Surrogate-model predictions

Cu3Au(111) on Ta2C(01−12) (anti-CdI2 structure)
functional: estimated r²SCAN+rVV10
remark: this method has passed no lab check, and failed one on pairs that react
work of separation: 3.52 J/m²